Rough figures, taken from calculations and perturbed at random

{"formula": "m-HfO2", "case": "Lu on the Hf sublattice in the first coordination shell of the Al-on-Hf substitution", "xc": "approximate HSE06", "remark": "the host may rearrange around Al_Hf–Lu_Hf(0)", "binding energy (positive if they attract) (Al_Hf(0) + Lu_Hf(0) → Al_Hf–Lu_Hf(0)) [eV]": 1.42}
{"formula": "wurtzite GaN", "case": "1NN complex of a single As atom replacing N with the As-on-N substitution", "xc": "approximate HSE06", "binding energy for As_N(0) + As_N(0) → As_N–As_N(0) [eV]": 0.26}
{"formula": "4H-SiC", "case": "B_Si-Be_Si complex", "xc": "approximate HSE06", "binding energy in the neutral charge state [eV]": 0.34}
{"formula": "monoclinic ZrO2", "case": "F_i interstitial beside Mg replacing a Zr atom", "xc": "approximate HSE06", "remark": "Mg_Zr–F_i(-1) can rearrange into a lower defect; Mg_Zr–F_i can rearrange into a lower defect; the host may rearrange around Mg_Zr(+2); F_i(+1) can rearrange into a lower defect; F_i can rearrange into a lower defect", "equilibrium binding energy at the host's own trapped hole's level [eV]": -0.8}
{"formula": "α-quartz SiO2", "sg": "P3221", "case": "Al_Si-F_O complex", "xc": "approximate HSE06", "binding energy of the pair in charge state 0 [eV]": 2.01}
{"formula": "diamond-cubic Ge", "case": "In atom occupying a Ge site next to S substituting for Ge", "xc": "approximate HSE06", "binding energy (Fermi level at mid-gap) [eV]": 0.87}